# Neural-network predictions for real and hypothetical materials (not simulated directly)

With ML-r2SCAN with hybrid band edges, we obtain for amorphous La0.9B0.1N1 on GaN (remark: a learned potential made the glass; this method failed a lab check) a conduction band offset (La0.9B0.1N1 relative to GaN) of 0.13 eV. With ML-r2SCAN with hybrid band edges, we obtain for amorphous Y0.8Hf0.2O0.97N0.42 on 4H-SiC (remark: a learned potential made the glass; this method failed a lab check) a conduction band offset (Y0.8Hf0.2O0.97N0.42 relative to 4H-SiC) of -0.19 eV. With ML-r2SCAN with hybrid band edges, we obtain for amorphous Nd0.6Al0.4O1.29N0.14 on GaN (remark: a learned potential made the glass; this method failed a lab check; 4f levels left out) a conduction band offset (Nd0.6Al0.4O1.29N0.14 relative to GaN) of 1.66 eV. With ML-r2SCAN with hybrid band edges, we obtain for amorphous P0.8In0.2O2.3 on monolayer MoS2 (remark: a learned potential made the glass; this method failed a lab check) a conduction band offset (P0.8In0.2O2.3 relative to MoS2) of 1.91 eV. Calculations on an a-Be0.7Y0.3O1.15/4H-SiC gate stack with ML-r2SCAN with hybrid band edges (remark: a learned potential made the glass; this method failed a lab check) yield a conduction band offset (Be0.7Y0.3O1.15 relative to 4H-SiC) of 1.20 eV. Calculations on an a-Zr0.6Ge0.4O2/4H-SiC gate stack with ML-r2SCAN with hybrid band edges (remark: a learned potential made the glass; this method failed a lab check) yield a conduction band offset (Zr0.6Ge0.4O2 relative to 4H-SiC) of 0.62 eV. Calculations on amorphous Si0.8Sc0.2O1.38N0.35 on Ge7Sn with ML-r2SCAN with hybrid band edges (remark: a learned potential made the glass; this method failed a lab check) yield a conduction band offset (Si0.8Sc0.2O1.38N0.35 relative to Ge7Sn) of 3.89 eV. With ML-r2SCAN with hybrid band edges, we obtain for amorphous LaSmO3 on monolayer WS2 (remark: a learned potential made the glass; this method failed a lab check; 4f levels left out) a conduction band offset (LaSmO3 relative to WS2) of 3.23 eV.